Surrogate-model predictions

estimated r²SCAN+rVV10 gives Zr3Te (110) on top of MgSe (100) (remark: this method failed a lab check: work of separation) a separation work of 1.73 J m⁻².
estimated r²SCAN+rVV10 predicts that Ta4N5 (001) on top of Mo3Al2C (100) has a separation work of 3.78 J m⁻².
estimated r²SCAN+rVV10 predicts that Cmc21 WP2(010) on R-3c AlF3(01-12) (remark: this method failed a lab check: work of separation) has a separation work of 0.72 J m⁻².
estimated r²SCAN+rVV10 gives IrAs3 (110) on top of NdAlO3 (11-20) a separation work of 0.97 J m⁻².
estimated r²SCAN+rVV10 predicts that P4/mmm CoPt(101) on P6/mmm NbAu2(10-10) has a separation work of 4.99 J m⁻².
estimated r²SCAN+rVV10 predicts that P6/mmm SrPd5(0001) on Fm-3m Cu(100) has a separation work of 3.63 J m⁻².
estimated r²SCAN+rVV10 gives AlAs (100) on top of Ca2AsI (10-14) a separation work of 0.9 J m⁻².
estimated r²SCAN+rVV10 predicts that Ti3Se4 (10-10) on top of Ti3AlN (110) has a separation work of 2.69 J m⁻².
estimated r²SCAN+rVV10 predicts that TbZn (111) on top of IrSi (101) has a separation work of 3.28 J m⁻².
estimated r²SCAN+rVV10 gives P63/mmc NiSb(10-10) on Im-3m V(110) a separation work of 2.99 J m⁻².
estimated r²SCAN+rVV10 predicts that LaRh2 (111) on top of Pd3B (010) has a separation work of 3.48 J m⁻².
estimated r²SCAN+rVV10 gives Ir2Si (001) on top of MgMoN2 (0001) (remark: this method failed a lab check: work of separation) a separation work of 2.48 J m⁻².
estimated r²SCAN+rVV10 gives Be (0001)/Ta2C (0001) (remark: this method has passed no lab check, and failed one on pairs that react) an ideal work of separation (W_sep) of 4.64 J m⁻².
estimated r²SCAN+rVV10 gives WSe2 (0001) on top of GaS (0001) a separation work of 0.26 J m⁻².
estimated r²SCAN+rVV10 predicts that Pbca HfO2(010) on I-42m NiSi3P4(102) has a separation work of 1.73 J m⁻².
estimated r²SCAN+rVV10 gives P4/mmm CoPt(100) on P-4m2 Ga2AsP(112) [zincblende (110)] (remark: this method failed a lab check: work of separation) a separation work of 2.44 J m⁻².
estimated r²SCAN+rVV10 gives Ti5Si3 (10-11) on top of TiRu (110) a separation work of 4.06 J m⁻².
estimated r²SCAN+rVV10 predicts that SiTe2 (01-11) on top of ZrRu (110) has a separation work of 2.67 J m⁻².
estimated r²SCAN+rVV10 predicts that YIr2 (100) on top of InTe (110) has a separation work of 2.02 J m⁻².
estimated r²SCAN+rVV10 gives R-3m CsICl2(10-11) on Pnma YF3(010) a separation work of 0.2 J m⁻².
estimated r²SCAN+rVV10 predicts that Ce (001)/W2C (111) (remark: this method has passed no lab check, and failed one on pairs that react) has an ideal work of separation (W_sep) of 3.72 J m⁻².
estimated r²SCAN+rVV10 gives CoPt (001) on top of ilmenite-type CaSnO3 (10-14) (remark: this method failed a lab check: work of separation) a separation work of 1.99 J m⁻².
estimated r²SCAN+rVV10 predicts that SnSb2Te4 (0001) on top of LaSeF (0001) has a separation work of 0.33 J m⁻².
estimated r²SCAN+rVV10 gives TaC (100) on top of CdTe (100) (remark: this method failed a lab check: work of separation) a separation work of 0.88 J m⁻².